# Values estimated by a neural network for real and hypothetical materials

ML-r2SCAN+U run on NiAg₂F₈ (P2₁/c) finished: μ_0M_s = 0.02 T
ML-r2SCAN+U run on TaFeBa₃O₇ (Cmcm) finished: μ_0M_s = 0.00 T